Surrogate-model predictions

{"formula": "cubic YIr2(110)/orthorhombic Au2O3(010) interface", "xc": "surrogate r2SCAN+rVV10", "remark": "this method failed a lab check: work of separation", "work of separation [J/m²]": 3.95}
{"formula": "MgCu2-type HfMo2(111)/monoclinic Sc2Si2O7(110) interface", "xc": "surrogate r2SCAN+rVV10", "remark": "this method failed a lab check: work of separation", "work of separation [J/m²]": 1.78}
{"formula": "cubic Ni3Ge(100)/tetragonal Mo2B(001) interface", "xc": "surrogate r2SCAN+rVV10", "work of separation [J/m²]": 6.06}
{"formula": "rhombohedral MoB2(10-14)/cubic Pd3Sn(100) interface", "xc": "surrogate r2SCAN+rVV10", "work of separation [J/m²]": 3.5}